Surrogate-model predictions

3C-Ag (111) deposited on orthorhombic PdSe2 (001) by ML-r²SCAN+rVV10 (remark: this method failed a lab check: work of separation) => separation work 0.94 J m-2
tetragonal Hf2Ge (211) deposited on tetragonal FePt (101) by ML-r²SCAN+rVV10 => separation work 3.62 J m-2